Estimates, from a fitted model

# ML-estimated enthalpy of formation [eV/at.]; ML-estimated heat conductivity [W m⁻¹ K⁻¹]; ML-estimated bulk modulus [GPa]
LaO (lanthanum oxide) is -3.1 42.8 129
ordered KCdAs0.5P0.5 is -0.50 2.11 33.2
Nd4Si2Te3O7 is -3.0 2.44 93
BSbMo is -0.20 27.6 164
YbNdCl2O2 is -3.4 2.81 84
MoBr5 (molybdenum bromide) (C2/m) is -0.56 1.23 11.5
Nd2PbSe4 (neodymium lead selenide) is -1.7 0.89 63
RbPbF3 (rubidium lead fluoride) is -2.6 1.00 34.1